{"compound": "PmUSn3", "space_group": "P4/mmm", "method": "ML-r²SCAN", "plasmonic quality −ε1/ε2 at 633 nm": 0.12}
{"compound": "cubic Zr₆In₂C (zirconium indium carbide)", "space_group": "Fm-3m", "method": "ML-r²SCAN", "plasmonic quality −ε1/ε2 at 633 nm": 0.00}
{"compound": "LaY2Ag3Pt3", "space_group": "Amm2", "method": "ML-r²SCAN", "plasmonic quality −ε1/ε2 at 633 nm": 0.15}
{"compound": "ZnCd7Bi8", "space_group": "Ibam", "method": "ML-r²SCAN", "plasmonic quality −ε1/ε2 at 633 nm": 0.33}
{"compound": "hexagonal Cr₄CuAuC₂ (chromium copper gold carbide)", "space_group": "P-6m2", "method": "ML-r²SCAN", "plasmonic quality −ε1/ε2 at 633 nm": 0.10}
{"compound": "Zr3Zn", "space_group": "Cmcm", "method": "ML-r²SCAN", "plasmonic quality −ε1/ε2 at 633 nm": 0.12}
{"compound": "Zr3TiV10", "space_group": "C2/m", "method": "ML-r²SCAN", "plasmonic quality −ε1/ε2 at 633 nm": 0.05}
{"compound": "cubic SmTiAl₄ intermetallic", "space_group": "F-43m", "method": "ML-r²SCAN", "plasmonic quality −ε1/ε2 at 633 nm": 0.02}
{"compound": "orthorhombic ScSi₆Au₆", "space_group": "Immm", "method": "ML-r²SCAN", "plasmonic quality −ε1/ε2 at 633 nm": 0.04}
{"compound": "orthorhombic Sr₃Mg₅Ge₂Pd₄", "space_group": "Immm", "method": "ML-r²SCAN", "plasmonic quality −ε1/ε2 at 633 nm": 0.48}
{"compound": "LaW5Ge2", "space_group": "Immm", "method": "ML-r²SCAN", "plasmonic quality −ε1/ε2 at 633 nm": 0.00}
{"compound": "Au2In2Sn", "space_group": "P4/mbm", "method": "ML-r²SCAN", "plasmonic quality −ε1/ε2 at 633 nm": 1.41}